Estimated by a model fitted to DFT

- P4_2/mnm Ti2N(110) on P-3m1 Li2CeP2(0001): ML-estimated r2SCAN+rVV10 (remark: this method failed a lab check: work of separation) work of separation 2.27 J/m²
- Fm-3m LaSe(100) on P-3m1 Co2AlSi2(01-11): ML-estimated r2SCAN+rVV10 work of separation 1.59 J/m²
- P6/mmm YGa2(0001) on P6/mmm ZrB2(10-11): ML-estimated r2SCAN+rVV10 work of separation 2.57 J/m²
- I4_1/amd CaCrO4(110) on Pnma TcP3(100): ML-estimated r2SCAN+rVV10 work of separation 1.06 J/m²
- P4/mmm NbRu(110) on I4/mcm CuAl2(110): ML-estimated r2SCAN+rVV10 work of separation 3.81 J/m²
- Pm-3m CoAl(110) on Im-3m Li(111): ML-estimated r2SCAN+rVV10 work of separation 2.06 J/m²
- Fm-3m Pt(111) on R-3 BaSnF6(01-12): ML-estimated r2SCAN+rVV10 (remark: this method failed a lab check: work of separation) work of separation 0.5 J/m²
- Pm-3m HoHg(111) on P6_3/mmc AuSn(0001): ML-estimated r2SCAN+rVV10 work of separation 2.95 J/m²
- Fm-3m HfC(100) on P4_2/mnm RuO2(100): ML-estimated r2SCAN+rVV10 work of separation 2.12 J/m²
- Pm-3m Fe4N(111) on Fd-3m LaPt2(111): ML-estimated r2SCAN+rVV10 work of separation 3.04 J/m²
- P-31m Ta2N(10-10) on R-3 ZnSnF6(01-12): ML-estimated r2SCAN+rVV10 (remark: this method failed a lab check: work of separation) work of separation 3.15 J/m²
- BaF2(111) (fluorite structure) with an Ir(111) overlayer: ML-estimated r2SCAN+rVV10 (remark: this method failed a lab check: a work of adhesion's change between two substrates) work of separation 0.59 J/m²
- Pm-3m LuPd(100) on Cmcm NiB(010): ML-estimated r2SCAN+rVV10 work of separation 3.75 J/m²
- C2/m TaSb2(10-1) on Fm-3m CaO(100): ML-estimated r2SCAN+rVV10 (remark: this method failed a lab check: work of separation) work of separation 0.47 J/m²
- Fd-3m MgAl2O4(100) on I4/mmm Ba2SnO4(001): ML-estimated r2SCAN+rVV10 work of separation 1.38 J/m²
- R-3m Sb(0001) on Pm-3m BaMoO3(111): ML-estimated r2SCAN+rVV10 work of separation 1.38 J/m²
- Ce(111) on TiAl-ended Ti3AlC(001) (antiperovskite structure): ML-estimated r2SCAN+rVV10 (remark: this method has passed no lab check, and failed one on pairs that react) work of separation 2.56 J/m²
- P6_3/mmc Ti2GaN(10-10) on P6_3/m Sr3GaN3(10-11): ML-estimated r2SCAN+rVV10 (remark: this method failed a lab check: work of separation) work of separation 1.35 J/m²
- Pm-3m AuZn(100) on Fm-3m Rh(111): ML-estimated r2SCAN+rVV10 work of separation 3.7 J/m²
- P63/mmc La(0001) on R-3m Th3N4(0001): ML-estimated r2SCAN+rVV10 (remark: this method failed a lab check: work of separation) work of separation 1.98 J/m²
- Pm-3n Cr3Si(100) on P4_2/ncm AuI(001): ML-estimated r2SCAN+rVV10 (remark: this method failed a lab check: work of separation) work of separation 1.24 J/m²
- I4/mmm ZrH2(101) on P-3m1 SrMg2As2(0001): ML-estimated r2SCAN+rVV10 (remark: this method failed a lab check: work of separation) work of separation 1.02 J/m²
- Fm-3m Rh2P(111) on I4/mmm Ca4As2O(101): ML-estimated r2SCAN+rVV10 (remark: this method failed a lab check: work of separation) work of separation 1.55 J/m²
- Pm-3m CoAl(100) on Fm-3m YSe(100): ML-estimated r2SCAN+rVV10 work of separation 2.89 J/m²
- Fm-3m Ni(110) on Pm-3m Ti3InN(100): ML-estimated r2SCAN+rVV10 work of separation 4.19 J/m²
- Pbcn Mo2C(111) on P6_3/mmc Mg(10-10): ML-estimated r2SCAN+rVV10 work of separation 2.66 J/m²
- NiSi(011) (MnP structure) with a Pd(001) overlayer: ML-estimated r2SCAN+rVV10 (remark: this method has passed no lab check, and failed one on pairs that react) work of separation 4.28 J/m²
- Fd-3m YIr2(111) on P63/mmc Mg(10-10): ML-estimated r2SCAN+rVV10 work of separation 2.93 J/m²
- I-42m NiSi3P4(102) on C2/c LiTa3O8(110): ML-estimated r2SCAN+rVV10 work of separation 0.36 J/m²
- I4/mmm Ba3In2O6(001) on P6_3/mmc CaIn2P2(10-10): ML-estimated r2SCAN+rVV10 work of separation 0.86 J/m²
- P-4m2 AlInP2(100) [zincblende (110)] on R-3m CuInO2(11-20): ML-estimated r2SCAN+rVV10 work of separation 1.38 J/m²
- Cmcm Hf3AlN(001) on P6_3/mmc NiSb(10-11): ML-estimated r2SCAN+rVV10 work of separation 3.18 J/m²